- Ag₂CeF₁₂LiPt in No. 12: ML-r2SCAN meta-GGA estimated Eg (with SOC) 0.0 eV
- AgCuP₃ in No. 12: ML-HSE06 hybrid DFT estimated Eg (with SOC) 0.8 eV
- Ti5TaSn2 in I4/mmm: ML-r2SCAN meta-GGA estimated Eg (with SOC) 0.0 eV
- Ca₈Sr₄Zn in No. 25: ML-r²SCAN+rVV10 estimated Eg (with SOC) 0.0 eV
- AlNbO₂₅Si₅Sr₅Zr₃ in No. 2: ML-HSE06 hybrid DFT estimated Eg (with SOC) 5.2 eV
- BaDyO₄Y in No. 74: ML-r2SCAN meta-GGA (remark: 4f levels left out) estimated Eg (with SOC) 3.6 eV
- AlPt₅Sn in No. 123: ML-HSE06 hybrid DFT estimated Eg (with SOC) 0.0 eV
- Ga₃Nd in No. 221: ML-r2SCAN meta-GGA (remark: 4f levels left out) estimated Eg (with SOC) 0.0 eV
- AgI₃O₄ in No. 14: ML-HSE06 hybrid DFT estimated Eg (with SOC) 2.8 eV
- K₆Np₂PbS₁₄U₄ in No. 14: ML-r²SCAN+rVV10 estimated Eg (with SOC) 0.0 eV
- CeCs₄Te₄ in No. 12: ML-r²SCAN+rVV10 estimated Eg (with SOC) 0.6 eV
- Sn₇V₅ in No. 65: ML-r2SCAN meta-GGA estimated Eg (with SOC) 0.0 eV
- P₂RuTe₃Y₆ in No. 12: ML-r²SCAN+rVV10 estimated Eg (with SOC) 0.0 eV
- ordered Sc₀.₇₅Ga₀.₂₅N in No. 166: ML-HSE06 hybrid DFT estimated Eg (with SOC) 1.7 eV
- ITaO2F2 in P-3m1: ML-HSE06 hybrid DFT estimated Eg (with SOC) 1.5 eV
- AuC₂CuV₄ in No. 187: ML-r2SCAN meta-GGA estimated Eg (with SOC) 0.0 eV
- AsDy₄Sb₃Te₄Y₄ in No. 166: ML-r²SCAN+rVV10 (remark: 4f levels left out) estimated Eg (with SOC) 0.0 eV
- HfPuTe₄Tl₂ in No. 10: ML-r²SCAN+rVV10 estimated Eg (with SOC) 0.0 eV
- (Se2H6OS)(SeH2Cl2) in P21: ML-HSE06 hybrid DFT estimated Eg (with SOC) 3.6 eV
- C₃Mo in No. 19: ML-HSE06 hybrid DFT estimated Eg (with SOC) 0.2 eV
- BeS₂Zn in No. 156: ML-HSE06+D3 estimated Eg (with SOC) 4.0 eV
- B₄CKN₃ in No. 63: ML-HSE06 hybrid DFT estimated Eg (with SOC) 2.2 eV
- Y12SnSi4O28 in P1: ML-HSE06 hybrid DFT estimated Eg (with SOC) 5.5 eV
- Li₄MnO₆Ta in No. 5: ML-HSE06 hybrid DFT estimated Eg (with SOC) 2.7 eV